Formula & Space group & System & Method & Remark & Result \\
\hline
β-Al$_{0.25}$In$_{0.25}$Ga$_{1.5}$O$_3$–β-(In$_x$Ga$_{1-x}$)$_2$O$_3$ (x = 0.125) heterointerface grown on β-Al$_{1.5}$In$_{0.25}$Ga$_{0.25}$O$_3$($\bar{2}$01) & - & - & an ML model of a dielectric-dependent hybrid with spin–orbit coupling & this method failed a lab check & valence band discontinuity ΔE$_v$ (positive if higher in β-Al$_{0.25}$In$_{0.25}$Ga$_{1.5}$O$_3$) -0.03 eV \\
Co2HfSn & Fm-3m & Hf and Sn on each other's sites, charge: 0 & ML-r2SCAN & - & close anti-site pair energy 2.62 eV \\